Within ML-r²SCAN+rVV10, C₁₅H₁₁N₃Se₆ (P-1) is found to have a predicted energy band gap of 0.92 eV.
Within ML-DFT (PBEsol), La2Lu3Fe3Pd2Pt4Rh6 (R3m) is found to have a predicted energy band gap of 0.00 eV.
Ag₈MnSc₇O₁₆ (C2/m) was studied in ML-r2SCAN meta-GGA, where its predicted energy band gap equals 1.03 eV.
Within ML-r²SCANh, AgYO₂ (P6₃/mmc) is found to have a predicted energy band gap of 3.72 eV.